Surrogate-model predictions

Q: What does ML-estimated r2SCAN+rVV10 give for R3m NiS(02-21) on Pm-3m SmRh(110)?
A: The work of separation is 2.61 J/m^2.

Task: estimate the ML-estimated r2SCAN+rVV10 result for orthorhombic YGe(010) on top of trigonal Ti₆O(0001).
Answer: work of separation 3.17 J/m^2

Task: estimate the ML-estimated r2SCAN+rVV10 result for P21/c La2Si2O7(001) on I-42d ZnCN2(100).
Answer: work of separation 1.59 J/m^2

Task: estimate the ML-estimated r2SCAN+rVV10 result for tetragonal Mn₂Au(001) on top of orthorhombic Rb₂PtS₂(001) (remark: this method failed a lab check: work of separation).
Answer: work of separation 0.4 J/m^2

Q: What does ML-estimated r2SCAN+rVV10 give for orthorhombic SiSe₂(010) on top of cubic SnF₃(100)?
A: The work of separation is 0.31 J/m^2.

Task: estimate the ML-estimated r2SCAN+rVV10 result for Pm-3m TiRe(111) on P63/mmc Ti3Al(0001).
Answer: work of separation 5.1 J/m^2

Q: What does ML-estimated r2SCAN+rVV10 give for P-6m2 MoC(10-10) on R-3m Sr2NBr(10-14) (remark: this method failed a lab check: work of separation)?
A: The work of separation is 1.32 J/m^2.

Q: What does ML-estimated r2SCAN+rVV10 give for hexagonal Ti(101̄0) on top of tetragonal Ba₂HfS₄(001) (remark: this method failed a lab check: work of separation)?
A: The work of separation is 1.55 J/m^2.

Q: What does ML-estimated r2SCAN+rVV10 give for Fm-3m KBr(110) on P63/mmc BN(0001)?
A: The work of separation is 0.23 J/m^2.

Q: What does ML-estimated r2SCAN+rVV10 give for B2 PrCd(100) on top of cubic CoAl₂O₄(100) (remark: this method failed a lab check: work of separation)?
A: The work of separation is 3.36 J/m^2.

Q: What does ML-estimated r2SCAN+rVV10 give for cubic TiRu(100) on top of tetragonal TiSb₂(101)?
A: The work of separation is 3.43 J/m^2.

Q: What does ML-estimated r2SCAN+rVV10 give for MgCu2-type HfMo₂(110) on top of cubic KCl(100) (remark: this method failed a lab check: work of separation)?
A: The work of separation is 0.86 J/m^2.

Task: estimate the ML-estimated r2SCAN+rVV10 result for scheelite HfGeO₄(112) on top of orthorhombic CaSO₄(100).
Answer: work of separation 1.29 J/m^2

Task: estimate the ML-estimated r2SCAN+rVV10 result for tetragonal Co₂B(110) on top of hexagonal YSi₂(101̄1).
Answer: work of separation 3.96 J/m^2

Task: estimate the ML-estimated r2SCAN+rVV10 result for AlB2-type YbSi₂(112̄0) on top of CrSi2-type NbGe₂(101̄1).
Answer: work of separation 2.13 J/m^2

Q: What does ML-estimated r2SCAN+rVV10 give for β-Co(111) on top of monoclinic B₄C(010) (remark: this method failed a lab check: work of separation)?
A: The work of separation is 3.97 J/m^2.

Q: What does ML-estimated r2SCAN+rVV10 give for orthorhombic Ir₂Si(001) on top of NaCl-type PaAs(100)?
A: The work of separation is 3.64 J/m^2.

Q: What does ML-estimated r2SCAN+rVV10 give for TiAl(101) bonded to Li₂SiO₃(100) (remark: this method failed a lab check: a work of adhesion's change between two substrates)?
A: The work of separation is 0.64 J/m^2.

Q: What does ML-estimated r2SCAN+rVV10 give for monoclinic Hf₂Te(001) on top of rhombohedral Ba₃W₂O₉(112̄0) (remark: this method failed a lab check: work of separation)?
A: The work of separation is 0.82 J/m^2.

Task: estimate the ML-estimated r2SCAN+rVV10 result for face-centered cubic Al(100) on top of hexagonal ScTe(101̄1).
Answer: work of separation 1.76 J/m^2

Q: What does ML-estimated r2SCAN+rVV10 give for Fm-3m HoS(100) on Pnma Ba3GeO(010) (remark: this method failed a lab check: work of separation)?
A: The work of separation is 0.92 J/m^2.

Task: estimate the ML-estimated r2SCAN+rVV10 result for monoclinic HgCdO₂(111̄) on top of cubic BAs(100).
Answer: work of separation 2.38 J/m^2

Q: What does ML-estimated r2SCAN+rVV10 give for MgCu2-type NdPt₂(100) on top of cubic FeCo(110)?
A: The work of separation is 3.45 J/m^2.

Task: estimate the ML-estimated r2SCAN+rVV10 result for Li(110) bonded to bixbyite-type In₂O₃(110) (remark: this method failed a lab check: a work of adhesion's change between two substrates).
Answer: work of separation 2.66 J/m^2